Estimated by a model fitted to DFT

| compound | functional | work of separation [J/m2] |
|---|---|---|
| K2HgO2 (001) covered by Li2O (111) | ML-predicted r²SCAN+rVV10 | 0.39 |